Properties predicted by machine learning for materials that may not exist

Formula & Space group & Case & Functional & Remark & Result \\
\hline
Zn2NiTa2O8 & C2/c & at 300 K & ML-r²SCAN+U & - & lattice thermal conductivity κ_pure of isotopically pure material 4.6 W/(m K) \\
TaMo2B (tantalum molybdenum boride) & Cmcm, orthorhombic & (0 6 1)-oriented surface & ML-DFT-PBEsol & - & electron work function 4.69 eV \\
Au3Cu on Si(111) & - & - & ML-r²SCAN with HSE06 band edges & this method failed a lab check & n-type barrier height 0.74 eV \\
V4NSe3 & P63/mmc, hexagonal & (10-12)-oriented surface & ML-DFT (r2SCAN) & - & surface formation energy 0.96 J m-2 \\